Estimates, from a fitted model

For each compound: ML-estimated electron effective mass [m0]; ML-estimated modulus of compression [GPa]; ML-estimated enthalpy of formation [eV atom⁻¹]; ML-estimated thermal conductivity κ [W/(m K)]
InHo3S6: 0.66 78 -1.94 1.50
AgRu4BrO6: 1.17 153 -0.91 3.14